Machine-learning estimates, not calculations

With surrogate r2SCAN+rVV10, we obtain for P63/mmc PdTe(10-10) on Pm-3m TbZn(110) a separation work of 2.11 J/m^2.
Calculations on Pb(001) on Ta-ended TaN(0001) (tungsten carbide structure) with surrogate r2SCAN+rVV10 (remark: this method has passed no lab check, and failed one on pairs that react) yield an ideal work of separation (W_sep) of 2.68 J/m^2.
With surrogate r2SCAN+rVV10, we obtain for PtTe2(0001) [P-3m1] deposited on TaSi2(10-11) [P6422] a separation work of 1.22 J/m^2.
Calculations on Tl(0001) on BaO(110) (rock salt structure) with surrogate r2SCAN+rVV10 (remark: this method failed a lab check: a work of adhesion's change between two substrates) yield an ideal work of separation (W_sep) of 0.82 J/m^2.
With surrogate r2SCAN+rVV10, we obtain for Tc(10-11) [P63/mmc] deposited on Ti2O(10-10) [P-3m1] a separation work of 5.9 J/m^2.
With surrogate r2SCAN+rVV10, we obtain for Cd(0001) deposited on Ca-terminated CaTiO3(010) (remark: this method failed a lab check: a work of adhesion's change between two substrates) an ideal work of separation (W_sep) of 0.55 J/m^2.
With surrogate r2SCAN+rVV10, we obtain for Ta(100) [Im-3m] deposited on DyNiSb(100) [F-43m] (remark: this method failed a lab check: work of separation) a separation work of 3.14 J/m^2.
With surrogate r2SCAN+rVV10, we obtain for I4/mmm ZrAl3(001) on P63/mmc Ti(0001) a separation work of 4.06 J/m^2.
With surrogate r2SCAN+rVV10, we obtain for P6/mmm NdGa2(0001) on Pnma TiSi(001) a separation work of 2.58 J/m^2.
Calculations on NiSi(011) [Pnma] deposited on AlGaN2(010) [Pmc21] [wurtzite (10-10)] with surrogate r2SCAN+rVV10 (remark: this method failed a lab check: work of separation) yield a separation work of 3.01 J/m^2.
Calculations on Ag(110) [Fm-3m] deposited on ScPt3(111) [Pm-3m] with surrogate r2SCAN+rVV10 yield a separation work of 2.52 J/m^2.
With surrogate r2SCAN+rVV10, we obtain for Nb5Te4(110) [I4/m] deposited on Al(100) [Fm-3m] a separation work of 1 J/m^2.
Calculations on PtTe2(0001) [P-3m1] deposited on KZnF3(100) [Pm-3m] with surrogate r2SCAN+rVV10 (remark: this method failed a lab check: work of separation) yield a separation work of 0.37 J/m^2.
Calculations on P63/mmc Pm(0001) on Fm-3m NiSi2(111) with surrogate r2SCAN+rVV10 yield a separation work of 3.57 J/m^2.
With surrogate r2SCAN+rVV10, we obtain for Nb3B4(001) [Immm] deposited on Ta4N5(100) [I4/m] a separation work of 3.28 J/m^2.
With surrogate r2SCAN+rVV10, we obtain for Au(111) [Fm-3m] deposited on Ta2N(0001) [P-31m] a separation work of 4.35 J/m^2.
Calculations on Cr(110) deposited on LaB6(111) with surrogate r2SCAN+rVV10 (remark: this method has passed no lab check, and failed one on pairs that react) yield an ideal work of separation (W_sep) of 3.12 J/m^2.
With surrogate r2SCAN+rVV10, we obtain for CsBr(110) [Pm-3m] deposited on YCrO3(100) [Pnma] a separation work of 0.59 J/m^2.
With surrogate r2SCAN+rVV10, we obtain for Zr(10-11) [P63/mmc] deposited on AgScSe2(10-14) [P-3m1] (remark: this method failed a lab check: work of separation) a separation work of 2.58 J/m^2.
With surrogate r2SCAN+rVV10, we obtain for TaN(10-10) [P-6m2] deposited on VB2(10-11) [P6/mmm] a separation work of 2.18 J/m^2.
Calculations on V3Sn(110) [Pm-3n] deposited on LiTl(110) [Pm-3m] with surrogate r2SCAN+rVV10 yield a separation work of 2.48 J/m^2.
Calculations on Fm-3m LaMg3(110) on Pnnm NiSb2(010) with surrogate r2SCAN+rVV10 yield a separation work of 1.95 J/m^2.
Calculations on CaCl2(110) [Pnnm] deposited on Ta2O5(111) [C2/c] with surrogate r2SCAN+rVV10 yield a separation work of 0.62 J/m^2.
Calculations on ScB2(0001) [P6/mmm] deposited on Nb3Te(110) [Pm-3n] with surrogate r2SCAN+rVV10 yield a separation work of 7.31 J/m^2.
With surrogate r2SCAN+rVV10, we obtain for TbZn(110) [Pm-3m] deposited on Nb3Al2C(110) [P4132] a separation work of 3.07 J/m^2.
Calculations on Tl(0001) deposited on Sn-terminated SrSnO3(010) with surrogate r2SCAN+rVV10 (remark: this method failed a lab check: a work of adhesion's change between two substrates) yield an ideal work of separation (W_sep) of 0.94 J/m^2.
Calculations on Bi2MoO6(100) [Pca21] deposited on CaGeN2(101) [I-42d] with surrogate r2SCAN+rVV10 yield a separation work of 2.09 J/m^2.
Calculations on R-3m MoB2(10-11) on P63/mmc Ti(10-10) with surrogate r2SCAN+rVV10 yield a separation work of 6.05 J/m^2.
With surrogate r2SCAN+rVV10, we obtain for Mo2B(001) [I4/mcm] deposited on ZrPtGe(100) [Pnma] a separation work of 4.04 J/m^2.
With surrogate r2SCAN+rVV10, we obtain for Zr(0001) on YF3(111) (β-YF3 structure) (remark: this method failed a lab check: a work of adhesion's change between two substrates) an ideal work of separation (W_sep) of 1.29 J/m^2.
With surrogate r2SCAN+rVV10, we obtain for Zn(0001) deposited on V2C(110) (remark: this method has passed no lab check, and failed one on pairs that react) an ideal work of separation (W_sep) of 3.14 J/m^2.
Calculations on MgCu2(111) [Fd-3m] deposited on TiSi2(010) [Cmcm] with surrogate r2SCAN+rVV10 yield a separation work of 3.2 J/m^2.